A fitted model's guesses for possibly hypothetical materials (not calculations).

| crystal | space group | method | remark | result |
|---|---|---|---|---|
| Ca7Cu8FeO16 | Fmm2 | ML-r²SCAN+U | - | predicted band gap 0.61 eV |
| ordered ZnMo1.2W0.8O4 | Pnma | ML-r²SCAN+U+rVV10 | without LO-TO splitting | highest zone-center phonon frequency 775 cm⁻¹ |
| RbEuO2 | C2/c | ML-DFT (r2SCAN) | - | predicted band gap 0.32 eV |
| C6H5NO5S | P-1 | ML-hybrid DFT (HSE06) | - | electronic permittivity 2.78 |